Machine-learning estimates, not calculations

P63/mmc GaS(0001) on Pbam Pb3O4(110) by ML-r2SCAN+rVV10 -> interfacial work of separation 0.27 J/m^2
tetragonal YSi2(001)/hexagonal KSnAs(10-10) stack by ML-r2SCAN+rVV10 (remark: this method failed a lab check: work of separation) -> interfacial work of separation 0.8 J/m^2
Fm-3m Cu(100) on R-3m RbErO2(0001) by ML-r2SCAN+rVV10 (remark: this method failed a lab check: work of separation) -> interfacial work of separation 0.39 J/m^2
tetragonal HfH2(101)/rhombohedral PdCoO2(01-12) stack by ML-r2SCAN+rVV10 -> interfacial work of separation 2.87 J/m^2
P-3m1 TiTe2(0001) on Pm-3m PdCu3(111) by ML-r2SCAN+rVV10 -> interfacial work of separation 1.32 J/m^2
tetragonal InGaSb2(100) [zincblende (110)]/monoclinic ZrSe3(001) stack by ML-r2SCAN+rVV10 -> interfacial work of separation 0.25 J/m^2
AgMg(110) on ThO2(110) (fluorite structure) by ML-r2SCAN+rVV10 (remark: this method failed a lab check: a work of adhesion's change between two substrates) -> interfacial work of separation 0.97 J/m^2
TaN(10-10) (P-6m2)/cubic LaSn3(100) stack by ML-r2SCAN+rVV10 -> interfacial work of separation 1.84 J/m^2